README: all listed values are machine-learned estimates of what the stated method would give and should not be cited as calculations or measurements. Some random noise has been added.

Based on ML-estimated r2SCAN, the work of separation after relaxation for Ag(001) on corundum-type Al2O3(0001) with Zr at an areal density of 4.1 nm^-2 trapped beneath the film (remark: not checked against measurements) is estimated at about 2.2 J/m2.
The entry for the interface between Bi(0001) and MgB-ended MgB2(10-14) (aluminium diboride structure) containing B at a coverage of 2.33 ML (remark: this method has passed no lab check, and failed one on pairs that react) records the ML-estimated r2SCAN+rVV10 relaxed interfacial work of separation as 0.8 J/m².
Density functional theory with ML-estimated r2SCAN puts the impurity-modified work of separation for an interface holding H at a coverage of 0.69 ML between Cr(110) and NiGe(210) (MnP structure) (remark: not checked against measurements) at 1.8 J/m².
For reference, the ML-estimated r2SCAN relaxed interfacial work of separation for the AgMg(110)/W2B(101) (CuAl2 structure) interface after the addition of O at 1/3 monolayer coverage (remark: not checked against measurements) is about 1.8 J/m2.
For a system consisting of an interface holding S at 0.62 monolayer coverage between Be(0001) and B-ended NbB2(0001) (aluminium diboride structure) (remark: this method has passed no lab check, and failed one on pairs that react), the ML-estimated r2SCAN+rVV10 work of separation after relaxation is 1.26 J/m².
Property: work of separation (relaxed separated slabs minus the joined interface, per unit area, with the impurity on its preferred side); system: an interface holding 0.57 ML of C between Bi(0001) and ZrO2(-111) (baddeleyite structure) (remark: not checked against measurements); ML-estimated r2SCAN value: about 0.2 J/m².
According to ML-estimated r2SCAN, the relaxed adhesion energy (work per area to split the interface, minimized over which surface keeps the impurity) for the Rh(111)-on-SiO2(111) (α-cristobalite structure) interface carrying 3/4 ML of Mn (remark: not checked against measurements) equals 1.2 J/m².
The ML-estimated r2SCAN prediction for the relaxed film-substrate work of separation of Cr(110)/α-cristobalite-type SiO2(111) with 3.8 atoms of H per square nanometre between film and substrate (remark: not checked against measurements) is 0.94 J/m².
Question: For the interface between Tl(0001) and Ga2O3(100) (β-gallia structure) containing N at 12.8 atoms per nm² (remark: not checked against measurements), what is the relaxed work of separation (cost per unit area of detaching the film, with the impurity on the more favourable face) in ML-estimated r2SCAN? Answer: 0.2 J/m².
Here the relaxed interfacial work of separation for an interface holding N at 13.5 atoms per nm² between CuAu(101) and rock salt-type TaN(110) (remark: not checked against measurements) is given by ML-estimated r2SCAN as about 0.3 J/m2.
The relaxed adhesion energy (work per area to split the interface, minimized over which surface keeps the impurity) obtained with ML-estimated r2SCAN for Al-ended γ-LiAlO2-type LiAlO2(101) covered first with an amount of Ti equivalent to 1/4 ML and then with Co(0001) (remark: not checked against measurements) is 2.1 J/m2.
The work of separation after relaxation for C49-type ZrSi2(001) coated with In(101), with B at an areal density of 7.3 nm^-2 at the boundary (remark: this method has passed no lab check, and failed one on pairs that react), according to ML-estimated r2SCAN+rVV10, is 1.1 J/m2.
For the In(101)/Nb-ended aluminium diboride-type NbB2(0001) boundary decorated with Ti at a coverage of 0.38 ML (remark: not checked against measurements), the ML-estimated r2SCAN separation energy per unit area (after relaxation, impurity kept on the side that minimizes the energy) is 3.4 J/m2.
